Machine-learning estimates, not calculations

Formula; Case; Theory; Result
m-HfO2; substitutional P on the Hf site adjacent to an extra Li atom between lattice sites; ML-HSE06; pair binding energy at total charge -2 1.93 eV
monoclinic ZrO2; N substituting for O next to Zr in place of one O atom; ML-HSE06; complex binding energy, N_O(-1) + Zr_O(+6) → N_O–Zr_O(+5) 2.4 eV
alpha-quartz GeO2; C occupying one O site adjacent to one Sb atom in place of a host Ge atom; ML-HSE06; binding energy, neutral complex from neutral partners 2.16 eV
2H-WSe2; C on the W sublattice paired with a single Lu atom replacing W at nearest-neighbour distance; ML-estimated HSE06; binding energy for C_W(0) + Lu_W(0) → C_W–Lu_W(0) 1.19 eV